Machine-learning estimates, not calculations

Within surrogate HSE06 hybrid DFT, a complex of the potassium interstitial and a nitrogen vacancy defect in GaN (gallium mononitride) is found to have an Eb (> 0 is attractive) for (v_N-K_i)[2+] from v_N[+] + K_i[+] of -0.05 eV.

Within ML-estimated HSE06 hybrid DFT, a complex of the hydrogen interstitial and a substitutional carbon impurity at the hafnium site in tetragonal HfSiO4 (hafnium(IV) silicate) (I41/amd, tetragonal) (remark: shallow levels aren't counted) is found to have a (−/+) charge transition level above the VBM of 3.88 eV.

Within ML-predicted HSE06 hybrid DFT, a complex of the carbon interstitial and a substitutional fluorine impurity at the oxygen site in α-tin(II) oxide is found to have an Eb (> 0 is attractive) for (F_O-C_i)[3+] from F_O[+] + C_i[2+] of -0.29 eV.

F on As's site next to S on As's site in CuAu-I ordered InGaAs2 (P-4m2) (an ordered alloy) was studied in estimated HSE06 hybrid DFT, where its Eb (> 0 is attractive) for (F_As-S_As)[3+] from F_As[2+] + S_As[+] equals -0.33 eV.

Within estimated HSE06 hybrid DFT, a complex of silicon on the carbon site and a substitutional silver impurity at the carbon site in 4H-carborundum (P63mc, hexagonal) is found to have an Eb (> 0 is attractive) for (Ag_C-Si_C)[2+] from Ag_C[2+] + Si_C[0] of 1.03 eV.

Within estimated HSE06 hybrid DFT, a complex of a substitutional yttrium impurity at the germanium site and a substitutional magnesium impurity at the germanium site in rutile germanium(IV) oxide is found to have an Eb (> 0 is attractive) for Fermi energy at mid-gap of -0.63 eV.

C on Ce's site next to interstitial K in ceria (CeO2) (Fm-3m) was studied in surrogate HSE06 hybrid DFT, where its Eb (> 0 is attractive) for (C_Ce-K_i)[−] from C_Ce[2−] + K_i[+] equals 1.25 eV.

A complex of a substitutional nitrogen impurity at the arsenic site and a substitutional boron impurity at the aluminum site in AlAs (aluminium arsenide) was studied in ML-HSE06 hybrid DFT (remark: shallow levels aren't counted), where its (2−/0) charge transition level above the VBM equals 1.86 eV.

Within ML-estimated HSE06 hybrid DFT, a complex of the lithium interstitial and a substitutional phosphorus impurity at the silicon site in tetragonal ZrSiO4 (zirconium(IV) silicate) (I41/amd, tetragonal) (remark: shallow levels aren't counted) is found to have a (2−/0) charge transition level below the CBM of 0.7 eV.

Within estimated HSE06 hybrid DFT, a complex of a substitutional silicon impurity at the zirconium site and a substitutional cadmium impurity at the zirconium site in m-zirconium(IV) oxide is found to have an Eb (> 0 is attractive) for neutral pair from neutral constituents of 0.96 eV.

Within ML-HSE06 hybrid DFT, a complex of the beryllium interstitial and a substitutional fluorine impurity at the oxygen site in monoclinic HfZrO4 (hafnium zirconate) (Pc, monoclinic) (chemically ordered alloy) (remark: shallow levels aren't counted) is found to have a (+/3+) charge transition level above the VBM of 4.17 eV.

Within ML-estimated r2SCAN meta-GGA, P migration by the interstitial mechanism in In2O3 (Ia-3) (bixbyite, charge +3) is found to have a migration barrier of 1.65 eV.

Within surrogate HSE06 hybrid DFT, a complex of the fluorine interstitial and a substitutional indium impurity at the gallium site in GaAs (gallium monoarsenide) is found to have an Eb (> 0 is attractive) for neutral pair from neutral constituents of 0.01 eV.

Within estimated HSE06 hybrid DFT, a complex of a substitutional zinc impurity at the silicon site and a substitutional fluorine impurity at the nitrogen site in orthorhombic Si2N2O (disilicon dinitride oxide) (Cmc21, orthorhombic) (remark: shallow levels aren't counted) is found to have a (2−/0) charge transition level below the CBM of 2.26 eV.

Within estimated HSE06 hybrid DFT, F on N's site next to a vacancy of B in BN (F-43m) is found to have an Eb (> 0 is attractive) for (F_N-v_B)[+] from F_N[2+] + v_B[−] of 4.14 eV.

A complex of the potassium interstitial and a substitutional nitrogen impurity at the oxygen site in bixbyite yttrium sesquioxide was studied in ML-HSE06 hybrid DFT, where its Eb (> 0 is attractive) for (N_O-K_i)[0] from N_O[−] + K_i[+] equals 0.53 eV.